These calculated values have been blurred a little, so none is exact

approximate HSE06 predicts that Be on Al's site next to Y on Al's site in wurtzite AlN has a binding energy associated with Be_Al(0) + Y_Al(0) → Be_Al–Y_Al(0) of -0.14 eV.